a-As₅₁Te₃₆Ge₁₃ by ML-r2SCAN+D3 (remark: a learned potential made the glass) => per-atom formation energy 0.10 eV atom⁻¹